Estimated by a model fitted to DFT

compound & functional & remark & work of separation [J/m²] \\
\hline
BaHCl(001) (P4/nmm)/Zr$_{2}$N$_{2}$S(0001) (P6$_{3}$/mmc) & ML-predicted r2SCAN+rVV10 & - & 0.38 \\
Pm-3n V3Sn(110) on Pm-3m CsAu(110) & ML-predicted r2SCAN+rVV10 & this method failed a lab check: work of separation & 1.6 \\
film of Ce(001) on B-type pentoxide-structured Nb$_{2}$O$_{5}$(110) & ML-predicted r2SCAN+rVV10 & this method failed a lab check: a work of adhesion's change between two substrates & 3.05 \\
LaScO$_{3}$(100) (Pnma)/Co$_{3}$O$_{4}$(110) (Fd$\bar{3}$m) & ML-predicted r2SCAN+rVV10 & - & 2.63 \\
PdCoO$_{2}$(0001) (R$\bar{3}$m)/MoS$_{2}$(0001) (R3m) & ML-predicted r2SCAN+rVV10 & this method failed a lab check: work of separation & 2.46 \\
Cu$_{3}$Sn(021) (Pmmn)/SrF$_{2}$(111) (Fm$\bar{3}$m) & ML-predicted r2SCAN+rVV10 & this method failed a lab check: work of separation & 0.38 \\
film of Sr(001) on rhombohedral perovskite-structured LaAlO$_{3}$(11$\bar{2}$0) & ML-predicted r2SCAN+rVV10 & this method failed a lab check: a work of adhesion's change between two substrates & 0.92 \\
Pd$_{7}$Se$_{4}$(110) (P2$_{1}$2$_{1}$2)/HfGeTe$_{4}$(010) (Cmc2$_{1}$) & ML-predicted r2SCAN+rVV10 & this method failed a lab check: work of separation & 0.78 \\